## B3Ir3Ni (space group P6222, No. 180)
ML-r²SCAN+rVV10, from the Fermi surface results
average Drude plasma frequency: 3.0 eV

## WCo2B4 (space group Immm)
ML-r²SCAN results
plasma frequency ω_p: 4.1 eV

## Fe4SiTi5 (space group P4/mmm, No. 123)
ML-r²SCAN results
plasma frequency ω_p: 3.0 eV

## YTaSi2Ag2 (space group Amm2)
ML-r²SCAN results
plasma frequency ω_p: 2.7 eV